Task: estimate the ML-r2SCAN result for a-W-Si-Nb-Al (15 at.% Si, 13 at.% Nb and 7 at.% Al, balance W) (remark: a learned potential made the glass).
Answer: per-atom formation energy 0.15 eV/atom

Task: estimate the ML-r²SCAN+rVV10 with HSE06 band edges result for IrO2(100) on top of BeO(11-20) (remark: this method failed a lab check).
Answer: n-type Schottky barrier height 5.58 eV

Q: What does ML-HSEsol give for TlZnSe2 (space group I-42d, no. 122)?
A: The predicted energy gap is 0.00 eV.

Task: estimate the ML-r2SCAN result for the (10-11) Rh2Pt4Pd9Cs2Se30 surface (space group P-31m, no. 162).
Answer: OOH adsorption energy (r2SCAN) 3.58 eV